ML-DFT-r2SCAN gives a (023) slab of CaPdSn2 in Cmcm a work function of 3.61 eV.